A machine-learned model estimated all of the following values to approximate the stated functional; they are not calculations or measurements. Some random noise has been added.

ML-predicted r2SCAN+rVV10 puts the relaxed work of adhesion for the CuZn(110)/La2O3(0001) (A-type sesquioxide structure) stack with O at a coverage of 0.38 ML between the layers (remark: this method failed a lab check: a work of adhesion's change between two substrates) at 1.4 J/m2.
In the case of Be(0001) on B-ended TaB2(0001) (aluminium diboride structure) with 6.9 B atoms per square nanometre trapped beneath the film (remark: this method has passed no lab check, and failed one on pairs that react), the relaxed adhesion energy (work per area to split the interface, minimized over which surface keeps the impurity) from ML-predicted r2SCAN+rVV10 is about 2.24 J/m².
Q: What is the ML-predicted r2SCAN relaxed work of separation for the Nb(110)-on-TiN(110) (rock salt structure) interface carrying a sheet density of 1.1e15 Si atoms per cm² (remark: not checked against measurements)? A: about 2.7 J/m².
The ML-predicted r2SCAN functional places the relaxed film-substrate work of separation for orthorhombic perovskite-type LaScO3(100) coated with Zn(0001), with 8.0 atoms/nm² of H at the boundary (remark: not checked against measurements) at 0.3 J/m2.
ML-predicted r2SCAN predicts the relaxed separation work for Cr(110)/rock salt-type VC(110) with 6.9 atoms of Al per square nanometre between film and substrate (remark: not checked against measurements) to be 3.50 J/m2.
Question: For the Ca(111)/N-ended ε-Fe2N-type Ta2N(11-21) interface with B impurities at 1.4e15 cm⁻² (remark: this method has passed no lab check, and failed one on pairs that react), what is the relaxed work of separation in ML-predicted r2SCAN+rVV10? Answer: 1.77 J/m2.
The predicted relaxed interfacial work of separation for a layer of Nb(110) on a substrate of HfN(110) (rock salt structure) with F at a coverage of 0.86 ML sandwiched between them (remark: this method has passed no lab check, and failed one on pairs that react), using ML-predicted r2SCAN+rVV10, is 0.81 J/m².
For the Sn(100)/rock salt-type ZrN(001) interface with an amount of H equivalent to 3/4 ML (remark: not checked against measurements), the interfacial work of separation at the ML-predicted r2SCAN level of theory is 0.8 J/m2.
For Zn(0001)/FeB-type HfSi(111) with S at a dose of 3.1e14 cm^-2 between film and substrate (remark: not checked against measurements), the work of separation expected from ML-predicted r2SCAN is about 0.81 J/m².
Evaluating the relaxed adhesion energy (work per area to split the interface, minimized over which surface keeps the impurity) for Au(001)/baddeleyite-type HfO2(111) with a sheet density of 1.3e15 Ti atoms per cm² between film and substrate (remark: this method failed a lab check: a work of adhesion's change between two substrates) with ML-predicted r2SCAN+rVV10 gives about 2.57 J/m2.
